Values estimated by a neural network for materials that may not exist.

a-SiO2/(Al,Mo)Ox/a-HfO2 (Al:Mo = 50:50 in the interlayer) by ML-DFT (r2SCAN) (remark: a learned potential made the glass; this method failed a lab check; the HfO2 is largely crystalline) -> threshold shift 0.03 V
a-SiO2/(Tb,Nb)Ox/a-HfO2 (Tb:Nb = 75:25 in the interlayer) by ML-DFT (r2SCAN) (remark: a learned potential made the glass; this method failed a lab check; the HfO2 is largely crystalline) -> threshold shift -0.29 V
amorphous SiO2/HfO2 with an oxide layer of 50% Cs and 50% Lu by ML-DFT (r2SCAN) (remark: a learned potential made the glass; this method failed a lab check; the HfO2 is largely crystalline) -> threshold shift -1.09 V
a-SiO2/(Rb,La)Ox/a-HfO2 (Rb:La = 75:25 in the interlayer) by ML-DFT (r2SCAN) (remark: a learned potential made the glass; this method failed a lab check; the HfO2 is largely crystalline) -> threshold shift -1.81 V
a-SiO2/(Ti,Ag)Ox/a-HfO2 (Ti:Ag = 75:25 in the interlayer) by ML-DFT (r2SCAN) (remark: a learned potential made the glass; this method failed a lab check; the HfO2 is largely crystalline) -> threshold shift -0.38 V
a-SiO2/(Sn,Gd)Ox/a-HfO2 (Sn:Gd = 75:25 in the interlayer) by ML-DFT (r2SCAN) (remark: a learned potential made the glass; this method failed a lab check; the HfO2 is largely crystalline) -> threshold shift -0.12 V
a-SiO2/(Ba,Pa)Ox/a-HfO2 (Ba:Pa = 50:50 in the interlayer) by ML-DFT (r2SCAN) (remark: a learned potential made the glass; this method failed a lab check; the HfO2 is largely crystalline) -> threshold shift -0.69 V
amorphous SiO2/HfO2 with an oxide layer of 50% Li and 50% Te by ML-DFT (r2SCAN) (remark: a learned potential made the glass; this method failed a lab check; the HfO2 is largely crystalline) -> threshold shift -0.94 V
a-SiO2/(Lu,B)Ox/a-HfO2 (Lu:B = 75:25 in the interlayer) by ML-DFT (r2SCAN) (remark: a learned potential made the glass; this method failed a lab check; the HfO2 is largely crystalline) -> threshold shift -0.20 V
a-SiO2/(Pb,Ta)Ox/a-HfO2 (Pb:Ta = 75:25 in the interlayer) by ML-DFT (r2SCAN) (remark: a learned potential made the glass; this method failed a lab check; the HfO2 is largely crystalline) -> threshold shift -0.73 V
a-SiO2/(V,W)Ox/a-HfO2 (V:W = 50:50 in the interlayer) by ML-DFT (r2SCAN) (remark: a learned potential made the glass; this method failed a lab check; the HfO2 is largely crystalline) -> threshold shift -0.22 V
a-SiO2/SrO_x/a-HfO2 (3.6×10¹⁴ Sr atoms/cm² in the interlayer) by ML-DFT (r2SCAN) (remark: a learned potential made the glass; this method failed a lab check; the HfO2 is largely crystalline) -> threshold shift -1.15 V
amorphous SiO2/HfO2 with an oxide layer of 75% Sm and 25% Ba by ML-DFT (r2SCAN) (remark: a learned potential made the glass; this method failed a lab check; the HfO2 is largely crystalline) -> threshold shift -0.79 V
amorphous SiO2/HfO2 with an oxide layer of 75% Gd and 25% V by ML-DFT (r2SCAN) (remark: a learned potential made the glass; this method failed a lab check; the HfO2 is largely crystalline) -> threshold shift -0.34 V
a-SiO2/(W,Ho)Ox/a-HfO2 (W:Ho = 75:25 in the interlayer) by ML-DFT (r2SCAN) (remark: a learned potential made the glass; this method failed a lab check; the HfO2 is largely crystalline) -> threshold shift -0.18 V
a-SiO2/(In,Y)Ox/a-HfO2 (In:Y = 50:50 in the interlayer) by ML-DFT (r2SCAN) (remark: a learned potential made the glass; this method failed a lab check; the HfO2 is largely crystalline) -> threshold shift -0.26 V
a-SiO2/(Ga,Sn)Ox/a-HfO2 (Ga:Sn = 50:50 in the interlayer) by ML-DFT (r2SCAN) (remark: a learned potential made the glass; this method failed a lab check; the HfO2 is largely crystalline) -> threshold shift 0.04 V
amorphous SiO2/HfO2 with an oxide layer of 50% Hg and 50% Cs, at 3.6×10¹⁴ cations/cm² by ML-DFT (r2SCAN) (remark: a learned potential made the glass; this method failed a lab check; the HfO2 is largely crystalline) -> threshold shift -1.66 V
a-SiO2/(Tb,Nd)Ox/a-HfO2 (Tb:Nd = 75:25 in the interlayer) by ML-DFT (r2SCAN) (remark: a learned potential made the glass; this method failed a lab check; the HfO2 is largely crystalline) -> threshold shift -0.46 V
a-SiO2/(Ge,Tl)Ox/a-HfO2 (Ge:Tl = 50:50 in the interlayer) by ML-DFT (r2SCAN) (remark: a learned potential made the glass; this method failed a lab check; the HfO2 is largely crystalline) -> threshold shift -0.81 V
a-SiO2/(Ti,Mg)Ox/a-HfO2 (Ti:Mg = 75:25 in the interlayer) by ML-DFT (r2SCAN) (remark: a learned potential made the glass; this method failed a lab check; the HfO2 is largely crystalline) -> threshold shift -0.13 V
a-SiO2/(Mg,Pr)Ox/a-HfO2 (Mg:Pr = 50:50 in the interlayer) by ML-DFT (r2SCAN) (remark: a learned potential made the glass; this method failed a lab check; the HfO2 is largely crystalline) -> threshold shift -0.49 V
a-SiO2/(Ge,Pa)Ox/a-HfO2 (Ge:Pa = 75:25 in the interlayer) by ML-DFT (r2SCAN) (remark: a learned potential made the glass; this method failed a lab check; the HfO2 is largely crystalline) -> threshold shift -0.13 V
amorphous SiO2/HfO2 stack with an oxide layer whose cations are 50% neodymium and 50% scandium at a combined areal density of 3.6×10¹⁴ cm⁻² by ML-DFT (r2SCAN) (remark: a learned potential made the glass; this method failed a lab check; the HfO2 is largely crystalline) -> threshold shift -0.38 V
a-SiO2/(Na,Al)Ox/a-HfO2 (Na:Al = 75:25 in the interlayer) by ML-DFT (r2SCAN) (remark: a learned potential made the glass; this method failed a lab check; the HfO2 is largely crystalline) -> threshold shift -1.21 V
a-SiO2/(Ac,In)Ox/a-HfO2 (Ac:In = 75:25 in the interlayer) by ML-DFT (r2SCAN) (remark: a learned potential made the glass; this method failed a lab check; the HfO2 is largely crystalline) -> threshold shift -0.55 V
a-SiO2/(Eu,Y)Ox/a-HfO2 (Eu:Y = 75:25 in the interlayer) by ML-DFT (r2SCAN) (remark: a learned potential made the glass; this method failed a lab check; the HfO2 is largely crystalline) -> threshold shift -0.40 V
a-SiO2/(Po,Sc)Ox/a-HfO2 (Po:Sc = 50:50 in the interlayer) by ML-DFT (r2SCAN) (remark: a learned potential made the glass; this method failed a lab check; the HfO2 is largely crystalline) -> threshold shift -0.68 V
a-SiO2/(Ga,Ra)Ox/a-HfO2 (Ga:Ra = 75:25 in the interlayer) by ML-DFT (r2SCAN) (remark: a learned potential made the glass; this method failed a lab check; the HfO2 is largely crystalline) -> threshold shift -0.37 V
amorphous SiO2/HfO2 with an oxide layer of 75% V and 25% U by ML-DFT (r2SCAN) (remark: a learned potential made the glass; this method failed a lab check; the HfO2 is largely crystalline) -> threshold shift -0.24 V
a-SiO2/(Dy,Ti)Ox/a-HfO2 (Dy:Ti = 50:50 in the interlayer) by ML-DFT (r2SCAN) (remark: a learned potential made the glass; this method failed a lab check; the HfO2 is largely crystalline) -> threshold shift -0.19 V
a-SiO2/(Ga,La)Ox/a-HfO2 (Ga:La = 50:50 in the interlayer) by ML-DFT (r2SCAN) (remark: a learned potential made the glass; this method failed a lab check; the HfO2 is largely crystalline) -> threshold shift -0.36 V